Calculated results with some random noise added

Calculations on the 1NN complex of a single C atom replacing O with the Ga-on-Al substitution in α-Al2O3 with approximate HSE06 yield a -1/-2 transition level relative to the CBM (downward) of 2.81 eV.